Predictions of a model fitted to DFT for possibly hypothetical materials (not calculations):

With ML-DFT (r2SCAN), we obtain for HfRh/ZnS(110) an interface energy E_int of 0.09 J/m².
With ML-DFT (r2SCAN), we obtain for BaSi₆/Si(110), with Ga segregated at the interface an interface energy E_int of 0.34 J/m².
Calculations on VSi2 on InP(110) with ML-DFT (r2SCAN) yield an interface energy E_int of 1.62 J/m².
Calculations on NbRh/CdS(0001̄) with ML-DFT (r2SCAN) yield an interface energy E_int of 0.18 J/m².
Calculations on CaAu₅/AlN(101̄0) with ML-DFT (r2SCAN) yield an interface energy E_int of 1.20 J/m².
Calculations on Sc₃CoC₄/BeTe(110) with ML-DFT (r2SCAN) yield an interface energy E_int of -0.09 J/m².
Calculations on W₂B/GaAs(110) with ML-DFT (r2SCAN) yield an interface energy E_int of 2.06 J/m².
Calculations on LaB₆/O-terminated diamond(111) with ML-DFT (r2SCAN) yield an interface energy E_int of -6.31 J/m².
Calculations on Zr/SiGe(001) with ML-DFT (r2SCAN) yield an interface energy E_int of -1.88 J/m².
With ML-DFT (r2SCAN), we obtain for Tb on α-Ga2O3(0001) an interface energy E_int of -6.98 J/m².
Calculations on Pd₂Ga/GaP(001) with ML-DFT (r2SCAN) yield an interface energy E_int of 0.99 J/m².
With ML-DFT (r2SCAN), we obtain for TaMoN/4H-SiC(0001) an interface energy E_int of 0.31 J/m².
Calculations on GdB₆/InAlP₂(110) with ML-DFT (r2SCAN) yield an interface energy E_int of 0.87 J/m².
Calculations on Yb₃Si₅/AlP(001) with ML-DFT (r2SCAN) yield an interface energy E_int of 0.34 J/m².
Calculations on Zr₂Rh/Ge(110) with ML-DFT (r2SCAN) yield an interface energy E_int of -0.35 J/m².
Calculations on NbPd₃/InAlP₂(110) with ML-DFT (r2SCAN) yield an interface energy E_int of 0.41 J/m².